At the ML-PBEsol+U level, Ba<sub>2</sub>H<sub>3</sub>Cl (P-3m1, trigonal) shows an electronic dielectric constant of 3.99.

According to ML-r2SCAN and r2SCAN+rVV10, C2H4Cl8O2Zn (P1) has an electronic dielectric constant of 2.61.

According to ML-HSE06, Hf<sub>2</sub>(CN<sub>2</sub>)F<sub>6</sub> (P4<sub>2</sub>/mcm, tetragonal) has an electronic dielectric constant of 2.68.

According to ML-r2SCAN, Mn2PtO6 (Pnnm) has an electronic dielectric constant of 11.9.

At the ML-r2SCANh level, Dy(OH)<sub>2</sub>B (P2<sub>1</sub>/m, monoclinic) shows an electronic dielectric constant of 3.51.

At the ML-r2SCAN and r2SCAN+rVV10 level, Ag<sub>2</sub>InAlSe<sub>4</sub> (I-4, tetragonal) shows an electronic dielectric constant of 6.96.

At the ML-r2SCAN level, KRbSe (P4/nmm, tetragonal) shows a r2SCAN-calculated ε<sub>inf</sub> of 3.22.

At the ML-HSE06 level, Sr<sub>2</sub>Co(AsO<sub>4</sub>)<sub>2</sub> (P-1, triclinic) shows an electronic dielectric constant of 2.94.

According to ML-r2SCAN, Fr<sub>2</sub>Te<sub>3</sub>O<sub>7</sub> (P-1, triclinic) has an electronic dielectric constant of 3.42.

At the ML-r2SCAN and HSE06 level, Ag<sub>8</sub>ScAl<sub>7</sub>O<sub>16</sub> (P1, triclinic) shows an electronic dielectric constant of 3.66.

At the ML-HSE06 level, YBiMgSiO6 (No. 7) shows an electronic dielectric constant of 4.36.

According to ML-r2SCAN and r2SCAN+rVV10, Au<sub>2</sub>CdTe<sub>2</sub>S<sub>6</sub> (C2/c, monoclinic) has an electronic dielectric constant of 8.3.